Output of a DFT surrogate for real and hypothetical materials (not calculations)

When SrCaBaSe3 (I4mm) is calculated with ML-HSE06, the estimated E_g is 2.73 eV. We ran an ML model of a learned potential on amorphous Si51Al43Y6 oxide and found that its volumetric mass density is 2.61 g/cm3. When indium(101)/potassium chloride (001) (rock salt structure) is calculated with ML-r2SCAN+rVV10 (remark: this method failed a lab check), the interface separation energy is 0.25 J/m². We ran ML-PBEsol on the (331) face of Li2AgPt (Fm-3m, cubic) and found that its WF is 3.62 eV. We ran ML-r2SCAN with HSE06 band edges on a Va_As center in As6RuW2 (P1, triclinic) (in the growth environment that most promotes this defect) (remark: further charges may be stable) and found that its defect formation energy E^f for a mid-gap Fermi level is 2.57 eV. We ran an ML model of a learned potential on a-GeSrON (23.3 at.% Ge, 20.7 at.% Sr, 33.6 at.% O and 22.4 at.% N) and found that its volumetric mass density is 4.28 g/cm3. When SrTiOF4 (Pbcm, orthorhombic) (calculated at 300 K) is calculated with ML-r²SCAN, the phonon thermal conductivity of the isotopically pure crystal is 1.82 W m⁻¹ K⁻¹. When a Va_O center in Ge(SeO3)2 (P2_1/c, monoclinic) (in the growth environment that most promotes this defect) is calculated with ML-r2SCAN with HSE06 band edges (remark: further charges may be stable), the defect formation energy E^f for a mid-gap Fermi level is 2.00 eV.